Machine-learning estimates, not calculations

Task: estimate the ML-estimated r²SCAN+rVV10 result for Li (110) deposited on TiSi2 (111) (C54 structure) (remark: this method has passed no lab check, and failed one on pairs that react).
Answer: work of separation 1.78 J/m²

Q: What does ML-estimated r²SCAN+rVV10 give for the Nb3Au (111)/HgIn (10-14) interface?
A: The work of separation is 2.65 J/m².